| Crystal | Symmetry | Method | Predicted band gap [eV] |
|---|---|---|---|
| YAc7Te4Se8 | P-3m1, No. 164 | ML-DD-RSH-CAM with spin-orbit coupling | 2.68 |